# Surrogate-model predictions for materials that may not exist (not simulated directly)

Mn₅Nb₅Ge₂Pt₂C₇ [Cm] by ML-DFT-r2SCAN → visible light transmittance of a 10 nm film 22.7 %